| compound | theory | remark | barrier height Φ_Bn [eV] |
|---|---|---|---|
| TiSe2 contact to arsenene monolayer | ML-r²SCAN+rVV10 with HSE06 band edges | this method failed a lab check | 1.7 |
| AuAl2(111) contact to MoTe2 monolayer | ML-r²SCAN+rVV10 with HSE06 band edges | this method failed a lab check | 0.5 |
| monolayer ZrS3 on TaN(110) | ML-r²SCAN+rVV10 with HSE06 band edges | this method failed a lab check | -0.1 |
| monolayer SnS2 on WSi2(110) | ML-r²SCAN+rVV10 with HSE06 band edges | this method failed a lab check | 0.4 |
| monolayer WSSe (S side down) on HfTe2 | ML-r²SCAN+rVV10 with HSE06 band edges | this method failed a lab check | 0.8 |
| Cd(0001) contact to SnS monolayer | ML-r²SCAN+rVV10 with HSE06 band edges | this method failed a lab check | 0.7 |
| Cu(111) contact to PdS2 monolayer | ML-r²SCAN+rVV10 with HSE06 band edges | this method failed a lab check | 0.6 |
| monolayer α-In2Se3 (tetrahedral In down) on Ir(110) | ML-r²SCAN+rVV10 with HSE06 band edges | this method failed a lab check | 0.1 |
| Rh(111) contact to WSi2N4 monolayer | ML-r²SCAN+rVV10 with HSE06 band edges | this method failed a lab check | 1.4 |
| HfTe2 contact to GeSe monolayer | ML-r²SCAN+rVV10 with HSE06 band edges | this method failed a lab check | 1.6 |
| Zn(0001) contact to MoSi2N4 monolayer | ML-r²SCAN+rVV10 with HSE06 band edges | this method failed a lab check | 0.3 |
| ZrSiS contact to GaTe monolayer | ML-r²SCAN+rVV10 with HSE06 band edges | this method failed a lab check | 1.2 |